Approximate values: calculated results with some random noise added.

For the conduction offset (film less substrate) for Rb2S5(001) [P2_12_12_1] on top of PbSe(100) [Fm-3m], the approximate r2SCAN+rVV10 with HSE06 band edges value is 0.7 eV.
The approximate r2SCAN+rVV10 with HSE06 band edges conduction offset (film less substrate) for InGaSb2(100) [P-4m2] [zincblende (110)] on top of Ga2AsP(112) [P-4m2] [zincblende (110)] is about -1.35 eV.
Property: conduction offset (film less substrate); system: MgTiO3(0001) [R-3] on top of Sb2Te2Se(0001) [R-3m]; approximate r2SCAN+rVV10 with HSE06 band edges value: 3.76 eV.
Modelling R-3m RbLuSe2(0001) on I4/mmm SrO2(001) with approximate r2SCAN+rVV10 with HSE06 band edges, one finds that the conduction offset (film less substrate) is about 2.18 eV.
Estimated conduction offset (film less substrate) for AlF3(01-12) [R-3c] on top of Li2S(111) [Fm-3m] (approximate r2SCAN+rVV10 with HSE06 band edges): -2.03 eV.
Approximate r2SCAN+rVV10 with HSE06 band edges puts the conduction offset (film less substrate) for HfO2(111) [Fm-3m] on top of AlGaN2(010) [Pmc2_1] [wurtzite (10-10)] at about -0.74 eV.
Property: conduction offset (film less substrate); system: Al2O3(100) [C2/m] on top of ZnTe(110) [F-43m]; approximate r2SCAN+rVV10 with HSE06 band edges value: about 1.98 eV.
Here the conduction offset (film less substrate) for SrN2O6(110) [Pa-3] on top of InGaSb2(100) [P-4m2] [zincblende (110)] is given by approximate r2SCAN+rVV10 with HSE06 band edges as about 0.7 eV.
With the approximate r2SCAN+rVV10 with HSE06 band edges functional, the conduction offset (film less substrate) for Pnma TaVO5(100) on Pmc21 AlInN2(110) [wurtzite (10-10)] works out to -1.57 eV.
Property: conduction offset (film less substrate); system: Fm-3m TmN(100) on Ia-3 Lu2O3(100) (remark: 4f levels left out); approximate r2SCAN+rVV10 with HSE06 band edges value: about -2.40 eV.
Note that the approximate r2SCAN+rVV10 with HSE06 band edges conduction offset (film less substrate) for Pn-3m Cu2O(110) on R-3m TlBiS2(10-14) is about 1.57 eV.
If approximate r2SCAN+rVV10 with HSE06 band edges is used for GeAsSe(001) [Pnna] on top of MgCN2(01-12) [R-3m], the resulting conduction offset (film less substrate) is -2.90 eV.
Estimated conduction offset (film less substrate) for NaBr(110) [Fm-3m] on top of BeS(110) [F-43m] (approximate r2SCAN+rVV10 with HSE06 band edges): about -0.21 eV.
For the conduction offset (film less substrate) for BN(110) [F-43m] on top of Nb2O5(100) [C2/c], the approximate r2SCAN+rVV10 with HSE06 band edges value is 3.3 eV.
Checked the approximate r2SCAN+rVV10 with HSE06 band edges conduction offset (film less substrate) for ScTaO4(010) [P2/c] on top of ZrGeO4(001) [I4_1/a] and got about 0.00 eV.
